At the ML-HSE06 with spin–orbit coupling level, a GaAs1−xPx (x = 0.125)/AlAs1−xPx (x = 0.5625) heterostructure on GaAs(001) (remark: this method failed a lab check) shows a conduction band offset of the second layer with respect to the first layer of -0.24 eV.

According to ML-hybrid DFT (HSE06), TbLuSeO6 (P-31c) (remark: 4f levels left out) has an estimated band gap Eg of 4.28 eV.

According to ML-r²SCAN+rVV10 with HSE06 band edges, cubic CuAu3 (111) on tetragonal NbO2 (101) (remark: this method failed a lab check) has a Schottky barrier to the conduction band of 0.48 eV.

According to ML-r²SCAN+rVV10, a (11-20)-oriented Zr2N2Po surface (P-3m1) has an E_vac − EF of 3.81 eV.

According to ML-DFT (r2SCAN), Ti3B (Pnma) has an estimated band gap Eg of 0.00 eV.

According to ML-HSE06 with spin–orbit coupling, a HgxMg1−xTe (x = 0.3125)/CdS1−xTex (x = 0.8125) heterostructure on CdSe0.125Te0.875(001) (remark: this method failed a lab check) has a conduction band offset of the second layer with respect to the first layer of -0.35 eV.

According to ML-DFT (r2SCAN), the a-SiO2/a-HfO2 heterostructure with a ternary oxide interlayer of 50 cation% Gd and 50 cation% Tm (remark: a learned potential made the glass; this method failed a lab check; the HfO2 is largely crystalline) has a Vth change of -0.345 V.

According to ML-hybrid DFT (HSE06), a (30-1)-oriented Sr2CaSnS4 surface (C2) (from the bulk band edges) has an ionization potential of 4.13 eV.

At the ML-r²SCAN with HSE06 band edges level, Tl on 3C-SiC(110) (remark: this method failed a lab check) shows a Schottky barrier to the conduction band of 0.64 eV.

According to ML-r²SCAN+rVV10 with HSE06 band edges, the interface between Al (001) and SiO2 (0001) (quartz structure) has a Schottky barrier to the conduction band of 2.34 eV.

At the ML-r²SCAN, quasi-harmonic to first order level, Mg2NbN3 (Cc) shows a r2SCAN-calculated average linear thermal expansivity at T = 300 K of 8.5 ×10⁻⁶ K⁻¹.

According to ML-r²SCAN with HSE06 band edges, V2B3 on GaN(000-1) (remark: this method failed a lab check) has a Schottky barrier to the conduction band of 0.58 eV.

According to ML-r²SCAN+rVV10 with HSE06 band edges, P63/mmc Hf(10-10) on P-3m1 SrMg2Sb2(0001) (remark: this method failed a lab check) has a Schottky barrier to the conduction band of 0.31 eV.

According to ML-r²SCAN with HSE06 band edges, an oxygen monovacancy in Sr2AlSbO6 (I4/m) (remark: further charges may be stable) has a (+1/0) level relative to the valence band maximum of 2.52 eV.

At the ML-r²SCAN+rVV10 level, monolayer BiOBr on a Pt3Sn (111) electrode shows an unrelaxed work of separation W_sep of 0.35 J/m².

At the ML model of a dielectric-dependent hybrid with spin–orbit coupling level, a CaSnO3/LaScO3 heterostructure on K0.5Ag0.5Ta0.25Nb0.75O3(001) (remark: this method failed a lab check) shows a conduction band offset of the second layer with respect to the first layer of 2.19 eV.